Re (space group P6₃/mmc), dilute Hf solute
functional: ML-DFT-r2SCAN
heat of solution from its element: 0.28 eV

Rh₇Te₁₀ (space group P-1)
functional: ML-r²SCAN+rVV10
estimated band gap: 0.00 eV

non-crystalline Si₀.₅₈Ta₀.₂₉Al₀.₁₃O₁.₂₉N₀.₅₂₇
functional: an ML model of a learned potential
density: 4.24 g/cm³

Ag₂RbTe₂ (space group P2₁/m)
functional: ML-r²SCAN+rVV10
bulk modulus: 29.3 GPa

TiSi on top of amorphous HfO₂
functional: ML-DFT-r2SCAN
remark: a learned potential made the glass; this method failed a lab check
effective work function: 3.72 eV

SnTe2 (space group Fd-3m)
functional: ML-DFT-r2SCAN
mean lattice thermal conductivity with one isotope of each element at 300 K by the Boltzmann equation in r2SCAN: 1.53 W/(m K)

Tl(0001) contact to WSSe monolayer (S side down)
functional: ML-r²SCAN+rVV10 with HSE06 band edges
remark: this method failed a lab check
electron barrier: 0.21 eV

tetragonal Ca₄As₂O(001)/cubic YNiBi(100) interface
functional: ML-r²SCAN+rVV10 with HSE06 band edges
valence offset (film less substrate): -1.49 eV